| Crystal | Symmetry | Case | Method | Result |
|---|---|---|---|---|
| RhGa(BO3)2 | R-3 | (10-14) surface | ML-r2SCAN | r2SCAN-calculated hydrogen adsorption energy ΔE_H -1.08 eV |
| CaAg4In | F-43m | (110) surface | an ML model of the study of adsorption in HSE06 (starting from r2SCAN's structures) | H adsorption energy (HSE06) -0.24 eV |